Surrogate-model predictions

| Formula | Space group | Case | Theory | Binding energy associated with B_Hf(+1) + Li_i(+1) → B_Hf–Li_i(+2) [eV] |
|---|---|---|---|---|
| monoclinic HfO2 | P21/c | B on Hf's site next to interstitial Li | surrogate HSE06 | 1.07 |